Estimates for ideal, clean interfaces

rutile-type ZnF$_{2}$(100)/CuZn(110) interface by ML-predicted r2SCAN+rVV10 (remark: this method has passed no lab check, and failed one on pairs that react) => reversible work per unit area to separate the interface into two free surfaces 0.39 J m-2
Pm$\bar{3}$m BaMoO$_{3}$(111) on a Pnma SrCO$_{3}$(100) substrate by ML-predicted r2SCAN+rVV10 (remark: this method failed a lab check: work of separation) => work per unit area to separate the interface into two free surfaces 1.11 J m-2
P6$_{3}$/mmc MoSe$_{2}$(0001) on a Pnma NdBO$_{3}$(011) substrate by ML-predicted r2SCAN+rVV10 => work per unit area to separate the interface into two free surfaces 0.4 J m-2
R$\bar{3}$c LaAlO$_{3}$(10$\bar{1}$1) on a P6$_{3}$/mmc MoTe$_{2}$(0001) substrate by ML-predicted r2SCAN+rVV10 => work per unit area to separate the interface into two free surfaces 0.28 J m-2
Immm V$_{3}$B$_{4}$(001) on an I$\bar{4}$ ZnIn$_{2}$Se$_{4}$(100) substrate by ML-predicted r2SCAN+rVV10 (remark: this method failed a lab check: work of separation) => work per unit area to separate the interface into two free surfaces 2.08 J m-2
P6222 NbSi2(10-10) on Fd-3m MgCu2(100) by ML-predicted r2SCAN+rVV10 => work per unit area to separate the interface into two free surfaces 3.18 J m-2
Pnma Cr3C(011) on P63/mmc V2GaC(0001) by ML-predicted r2SCAN+rVV10 => work per unit area to separate the interface into two free surfaces 5.58 J m-2
C2/m NbAs$_{2}$(20$\bar{1}$) on an Im$\bar{3}$m V(110) substrate by ML-predicted r2SCAN+rVV10 => work per unit area to separate the interface into two free surfaces 3.87 J m-2
Pm-3m ScRh3(110) on Fm-3m K2O(111) by ML-predicted r2SCAN+rVV10 (remark: this method failed a lab check: work of separation) => work per unit area to separate the interface into two free surfaces 1.08 J m-2
P6$_{3}$/mmc Os(0001) on a Pm$\bar{3}$m ScPt$_{3}$(100) substrate by ML-predicted r2SCAN+rVV10 => work per unit area to separate the interface into two free surfaces 4.61 J m-2
Pnnm NiSb2(010) on P4/mbm Mo3B2(100) by ML-predicted r2SCAN+rVV10 => work per unit area to separate the interface into two free surfaces 2.84 J m-2
Pm$\bar{3}$m SrMg(110) on an Im$\bar{3}$ IrAs$_{3}$(110) substrate by ML-predicted r2SCAN+rVV10 (remark: this method failed a lab check: work of separation) => work per unit area to separate the interface into two free surfaces 2.54 J m-2